monoclinic Cd2Al8Li2As8Se3 (Pm) / ML-r2SCAN shifted to the HSE06 gap / nc(589 nm): 2.94